# Neural-network predictions (not calculations)

Calculations on amorphous Nb74N26 (at.%, 2.255 g/cm3) with ML-r2SCAN+rVV10 (remark: a learned potential made the glass) yield a Young's modulus of 187 GPa.